Surrogate-model predictions

At the surrogate HSE level, the O_N–Ag_Ga center in α-gallium(III) nitride (remark: shallow levels aren't counted) shows a trap level Et − Ev (1+/0) of 0.33 eV.
At the ML-predicted HSE level, the Be_Ge–Au_Ge center in zinc-blende SiGe (alloy with ordered site occupancy) (remark: shallow levels aren't counted) shows a trap level Et − Ev (1-/2-) of 0.47 eV.